# Approximate values from a learned model for real and hypothetical materials

ML-r²SCAN run on Mo2Al2O9 (Pm) finished: G-modulus = 41.1 GPa
ML-r2SCAN+rVV10 run on tetragonal CdGa₄Te₄Ir₂Se₆ (I4̄) finished: G-modulus = 25.5 GPa
ML-r²SCAN run on cubic Ca₂TeC₃P₂ (F4̄3m) finished: G-modulus = 12.5 GPa
ML-r2SCAN+rVV10 run on monoclinic K₂C₄O₂S₂·2H₂O (P2₁/c) finished: G-modulus = 9.8 GPa
ML-r²SCAN run on orthorhombic SrV₂O₅ (Pmmn) finished: G-modulus = 45.9 GPa
ML-r²SCAN run on LaScS2 (R-3m) finished: G-modulus = 48.0 GPa
ML-r2SCAN+U run on double perovskite La₂CoTiO₆ finished: G-modulus = 72 GPa
ML-r2SCAN+U run on triclinic V₉Zn₅Ni₄O₃₃ (P1) finished: G-modulus = 40.1 GPa
ML-r2SCAN+rVV10 run on Cu2PbSnTe4 (P-42m) finished: G-modulus = 15.5 GPa
ML-r²SCAN run on orthorhombic Ni₂IrPdSn₄ (Amm2) finished: G-modulus = 54 GPa
ML-r²SCAN run on Ti20Si9B27W4 (P-3) finished: G-modulus = 185 GPa
ML-r²SCAN run on tetragonal CaRu₆B₄ (I4̄m2) finished: G-modulus = 91 GPa